A fitted model's guesses for materials that may not exist (not calculations)

Sr2TbNbO6 (#87) | ML-r²SCAN shifted to the HSE06 gap | threshold energy for direct absorption of 1 per micrometer: 5.0 eV